Estimates only: a machine-learned model predicted what each named method would give, and no value below is a calculation or measurement. Some random noise has been added.

For Fe on the Al sublattice directly beside a single As vacancy in zinc-blende AlAs, the binding energy (neutral pair relative to its separate neutral parts, positive if bound) expected from surrogate HSE06 is about 0.9 eV.
In the surrogate HSE06 description of Hf at an interstitial site immediately neighbouring Sc at an interstitial site in 3C-SiC, the neutral complex binding energy is about 2.4 eV.
For a system consisting of the nearest-neighbour configuration of a vacant Si site and the La_Si substitutional defect in β-Si3N4, the surrogate HSE06 pair stabilization energy (energy saved by combining two neutral defects into a neutral complex) is 4.4 eV.
At the surrogate HSE06 level, the defect-pair binding energy for a complex of one Ni atom in place of a host Ce atom and Mo at an interstitial site at nearest-neighbour separation in CeO2 (Fm-3m) (remark: all defects neutral) is 3.6 eV.
Surrogate HSE06 | an extra W atom on the monolayer directly beside a single N atom replacing Mo in monolayer MoTe2 | pair binding energy (energy of the isolated neutral defects minus that of the neutral pair) | about 3.4 eV
For reference, the surrogate HSE06 neutral-state binding energy for Bi occupying one C site immediately neighbouring an interstitial Ru atom in diamond is about 0.48 eV.
The surrogate HSE06 functional places the binding energy (energy released when two neutral defects form a neutral pair) for interstitial Ru next to S on the As sublattice in zinc-blende GaAs at 0.5 eV.
We report the surrogate HSE06 neutral-state binding energy for a single Si atom replacing O and the Re_Cu substitutional defect in adjacent positions in the Cu2O (Pn-3m) lattice as 1.9 eV.
The surrogate HSE06 result for the neutral-pair binding energy (positive when the pair is more stable than its separate neutral parts) of Sb at a site normally held by As next to the Ru_i defect in AlAs is 0.5 eV.
Result for an empty Zn lattice site next to substitutional Be on the Zn site in crystalline InGaZnO4, with Ga and Zn ordered in rows, surrogate HSE06 level, binding energy (cost of moving the two defects far apart, all species neutral): 0.4 eV.
Surrogate HSE06 predicts the binding energy for an extra Cr atom between lattice sites with the Ag_i defect as its nearest neighbour in wurtzite BeO (remark: all defects neutral) to be 0.3 eV.
Estimated complex binding energy (sum of the two neutral formation energies minus that of the neutral pair) for InP (F-43m) containing interstitial Zr and Zn at a site normally held by In as nearest neighbours (surrogate HSE06): about 1.97 eV.
For reference, the surrogate HSE06 binding energy (separated minus paired, all defects neutral) for a single O interstitial as a nearest neighbour of an interstitial Na atom in BeO (P63mc) is 4.7 eV.
Note on the N interstitial immediately neighbouring a single Se atom replacing Te in CdTe (F-43m): binding energy (cost of moving the two defects far apart, all species neutral) with surrogate HSE06 is 0.64 eV.
